Output of a DFT surrogate for real and hypothetical materials (not simulated directly)

amorphous indium tungsten germanium tin oxide (W/(In+W+Ge+Sn) = 0.25, Ge/(In+W+Ge+Sn) = 0.23, Sn/(In+W+Ge+Sn) = 0.08) by ML-r2SCAN+rVV10 (remark: a learned potential made the glass) -> elastic modulus (E) 76 GPa
amorphous Ti-Si (16 at.% Si, balance Ti) by ML-r²SCAN (remark: a learned potential made the glass; the modulus is about 15% above a fully relaxed glass's) -> elastic modulus (E) 117 GPa